Output of a DFT surrogate for possibly hypothetical materials.

crystal  theory  remark  Young's modulus [GPa]
amorphous Ga43Zn37W11In9 oxide  ML-r²SCAN+rVV10  a learned potential made the glass  89
amorphous Cu40Hf39Mo21 at 2.594 g/cm³  ML-r²SCAN+rVV10  a learned potential made the glass  130
amorphous B44C17H14Si25 at 2.841 g/cm³  ML-r²SCAN+rVV10  a learned potential made the glass  294
a-FeCoHfB (atomic ratio Fe:Co:Hf:B = 49:24:8:19)  ML-r2SCAN  a learned potential made the glass; the modulus is about 15% above a fully relaxed glass's  166
melt-quenched amorphous Si₂₆.₇Sn₈.₉O₅₀.₉N₁₃.₅  ML-r²SCAN+rVV10  a learned potential made the glass  95
a-CoZrSi (atomic ratio Co:Zr:Si = 74:22:4)  ML-r2SCAN  a learned potential made the glass; the modulus is about 15% above a fully relaxed glass's  135
amorphous Sc81B19 oxide  ML-r²SCAN+rVV10  a learned potential made the glass  126
melt-quenched amorphous Si₂₅.₂Zr₆.₈Ba₂O₆₆  ML-r²SCAN+rVV10  a learned potential made the glass  65
melt-quenched amorphous AsSeS (atomic ratio As:Se:S = 44:30:26)  ML-r²SCAN+rVV10  a learned potential made the glass  15.0
amorphous Al37Te49S14  ML-r²SCAN+rVV10  a learned potential made the glass  30.4
melt-quenched amorphous Ta₈.₇Ti₈.₃Si₈P₅.₉O₆₉.₁  ML-r²SCAN+rVV10  a learned potential made the glass  74
melt-quenched amorphous Zn₁₉.₄Sn₁₂.₈Ga₉.₁O₅₈.₇  ML-r²SCAN+rVV10  a learned potential made the glass  112
amorphous Ge3S43Te54  ML-r²SCAN+rVV10  a learned potential made the glass  17.0
melt-quenched amorphous CaSeS (atomic ratio Ca:Se:S = 43:21:36)  ML-r²SCAN+rVV10  a learned potential made the glass  43.4
melt-quenched amorphous Nb₂₃.₆Zr₄.₂Ba₂.₄O₆₉.₈  ML-r²SCAN+rVV10  a learned potential made the glass  71
amorphous Cr56La44 oxide  ML-r²SCAN+rVV10  a learned potential made the glass  58
amorphous Al83Zr17 oxynitride with 44% N  ML-r²SCAN+rVV10  a learned potential made the glass  179
a-AgZrSiB (atomic ratio Ag:Zr:Si:B = 60:16:6:18)  ML-r2SCAN  a learned potential made the glass; the modulus is about 15% above a fully relaxed glass's  74
amorphous As24Te55Fe21  ML-r²SCAN+rVV10  a learned potential made the glass  24.3
melt-quenched amorphous Zn₁₉.₈Sn₁₃.₆Ga₇.₈O₅₈.₈  ML-r²SCAN+rVV10  a learned potential made the glass  112
amorphous Si40Hf60  ML-r²SCAN+rVV10  a learned potential made the glass  152
amorphous Hf88Na12 oxide  ML-r²SCAN+rVV10  a learned potential made the glass  136
melt-quenched amorphous Ta₁₅.₃Hf₁₁.₁Zn₄.₂Lu₂O₆₇.₅  ML-r²SCAN+rVV10  a learned potential made the glass  112
melt-quenched amorphous Ta₁₇.₇Hf₉.₉Nb₂.₄O₇₀  ML-r²SCAN+rVV10  a learned potential made the glass  103
melt-quenched amorphous Ti₂₂Zr₁₁.₃O₆₆.₇  ML-r²SCAN+rVV10  a learned potential made the glass  130
melt-quenched amorphous Al₂₃.₈Nb₁₀.₃Si₁.₄O₆₄.₄  ML-r²SCAN+rVV10  a learned potential made the glass  127
Fe–Co–Ge metallic glass (79 at.% Fe, 5 at.% Co and 16 at.% Ge)  ML-r2SCAN  a learned potential made the glass; the modulus is about 15% above a fully relaxed glass's  136
melt-quenched amorphous GeSiSeS (atomic ratio Ge:Si:Se:S = 37:27:7:29)  ML-r²SCAN+rVV10  a learned potential made the glass  51.2
melt-quenched amorphous Nb₂₀.₃Hf₁₅.₉O₂₆.₁N₃₇.₆  ML-r²SCAN+rVV10  a learned potential made the glass  148
melt-quenched amorphous Ta₂₀.₁Sc₁₁.₈O₆₈.₁  ML-r²SCAN+rVV10  a learned potential made the glass  107
melt-quenched amorphous Sn₁₈.₇Zn₁₇.₅In₃.₆O₆₀.₂  ML-r²SCAN+rVV10  a learned potential made the glass  116
amorphous Ge48As12In4S36  ML-r²SCAN+rVV10  a learned potential made the glass  45.9